Q: What does ML-r²SCAN with HSE06 band edges give for a Sn-on-In substitution in ordered In0.75Ga0.25P [#215] (remark: further charges may be stable)?
A: The (+/0) level relative to the valence band maximum is 1.6 eV.

Task: estimate the ML-DD-RSH-CAM result for a S vacancy defect in BaCuScS3 [#63] (remark: further charges may be stable).
Answer: (+/0) level relative to the valence band maximum 1.8 eV

Q: What does ML-HSE06 give for a C-on-N substitution in Sr2TaN3 [#15] (remark: further charges may be stable)?
A: The (+/0) level relative to the valence band maximum is 0.6 eV.

Q: What does ML-r²SCAN with HSE06 band edges give for a La-on-Ca substitution in CaSiP2 [#122] (remark: further charges may be stable)?
A: The (+/0) level relative to the valence band maximum is 1.8 eV.

Task: estimate the ML-r²SCAN with HSE06 band edges result for a Ba-on-La substitution in LaV3O9 [#11] (remark: further charges may be stable).
Answer: (+/0) level relative to the valence band maximum 0.8 eV

Q: What does ML-HSE06 give for Si at a substitutional site in B [#166] (remark: further charges may be stable)?
A: The (+/0) level relative to the valence band maximum is 1.3 eV.

Q: What does ML-HSE06 give for Nb on Th's site in ThCl4 [I41/amd] (remark: further charges may be stable)?
A: The (+/0) level relative to the valence band maximum is 1.9 eV.

Q: What does ML-HSE06 give for a Tm-on-Rb substitution in RbAl4Sb3Te2 [#115] (remark: further charges may be stable; 4f levels left out)?
A: The (+/0) level relative to the valence band maximum is 1.3 eV.

Q: What does ML-HSE06 give for interstitial H in AgInTeS [Cc] (remark: further charges may be stable)?
A: The (+/0) level relative to the valence band maximum is 1.2 eV.

Task: estimate the ML-r²SCAN with HSE06 band edges result for a N-on-O substitution in Lu2WO6 [#19] (remark: further charges may be stable).
Answer: (+/0) level relative to the valence band maximum 2.0 eV

Task: estimate the ML-r²SCAN with HSE06 band edges result for Sn on Al's site in Al3Zn2InSe8 [P-3] (remark: further charges may be stable).
Answer: (+/0) level relative to the valence band maximum 1.4 eV

Task: estimate the ML-HSE06 result for Sn vacancy in Ag2FeSnSe4 [Pmn21] (remark: further charges may be stable).
Answer: (+/0) level relative to the valence band maximum 0.3 eV

Q: What does ML-r²SCAN with HSE06 band edges give for interstitial Sb in AlSb [P63mc] (remark: further charges may be stable)?
A: The (+/0) level relative to the valence band maximum is 0.4 eV.

Q: What does ML-DD-RSH-CAM give for a Nb-on-Ti substitution in TiWO5 [#129] (remark: further charges may be stable)?
A: The (+/0) level relative to the valence band maximum is 4.1 eV.

Q: What does ML-DD-RSH-CAM give for antisite Rb on the Sb sublattice in Rb3SbO4 [#13] (remark: further charges may be stable)?
A: The (+/0) level relative to the valence band maximum is 2.1 eV.

Task: estimate the ML-DD-RSH-CAM result for a H interstitial in BaGeO3 [#62] (remark: further charges may be stable).
Answer: (+/0) level relative to the valence band maximum 5.5 eV

Q: What does ML-HSE06 give for O vacancy in HfTa7V7WO40 [Cm] (remark: further charges may be stable)?
A: The (+/0) level relative to the valence band maximum is 3.8 eV.

Q: What does ML-r²SCAN with HSE06 band edges give for interstitial H in Ag2V4O11 [C2/m] (remark: further charges may be stable)?
A: The (+/0) level relative to the valence band maximum is 1.9 eV.

Task: estimate the ML-r²SCAN with HSE06 band edges result for La on Hg's site in Ag2HgGeS4 [Pc] (remark: further charges may be stable).
Answer: (+/0) level relative to the valence band maximum 1.5 eV

Q: What does ML-r²SCAN with HSE06 band edges give for antisite Sn on the Al sublattice in ZnAl2SnN4 [#121] (remark: further charges may be stable)?
A: The (+/0) level relative to the valence band maximum is 3.0 eV.

Task: estimate the ML-r²SCAN with HSE06 band edges result for a C-on-O substitution in BaO2 [#139] (remark: further charges may be stable).
Answer: (+/0) level relative to the valence band maximum 1.2 eV

Task: estimate the ML-HSE06 result for In on Be's site in BeS [F-43m] (remark: further charges may be stable).
Answer: (+/0) level relative to the valence band maximum 3.7 eV

Q: What does ML-HSE06 give for interstitial H in SiO2 [C2221] (remark: further charges may be stable)?
A: The (+/0) level relative to the valence band maximum is 4.9 eV.

Q: What does ML-r²SCAN with HSE06 band edges give for an As-on-Ge substitution in Ag2GeO3 [#19] (remark: further charges may be stable)?
A: The (+/0) level relative to the valence band maximum is 1.2 eV.

Task: estimate the ML-r²SCAN with HSE06 band edges result for Cu on Be's site in MgBeS2 [I-42d] (remark: further charges may be stable).
Answer: (+/0) level relative to the valence band maximum 0.5 eV

Q: What does ML-HSE06 give for interstitial Sr in SrCo2O4 [#62] (remark: further charges may be stable)?
A: The (+/0) level relative to the valence band maximum is 3.1 eV.

Task: estimate the ML-r²SCAN with HSE06 band edges result for P on O's site in Li2Mg2(SO4)3 [Pbcn] (remark: further charges may be stable).
Answer: (+/0) level relative to the valence band maximum 3.5 eV

Q: What does ML-r²SCAN with HSE06 band edges give for a N-on-O substitution in RbLaMo2O8 [#60] (remark: further charges may be stable)?
A: The (+/0) level relative to the valence band maximum is 1.9 eV.

Q: What does ML-r²SCAN+rVV10 with HSE06 band edges give for interstitial Se in ordered Cd0.75Mg0.25Se [#121] (remark: further charges may be stable)?
A: The (+/0) level relative to the valence band maximum is 0.4 eV.

Q: What does ML-DD-RSH-CAM give for a Ni-on-Te substitution in BaPdTe [#109] (remark: further charges may be stable)?
A: The (+/0) level relative to the valence band maximum is 0.1 eV.

Task: estimate the ML-r²SCAN with HSE06 band edges result for a Ce-on-Ga substitution in ordered Ga0.5Al0.5N [#156] (remark: further charges may be stable).
Answer: (+/0) level relative to the valence band maximum 2.9 eV

Q: What does ML-DD-RSH-CAM give for an O vacancy defect in La2WO6 [#159] (remark: further charges may be stable)?
A: The (+/0) level relative to the valence band maximum is 4.9 eV.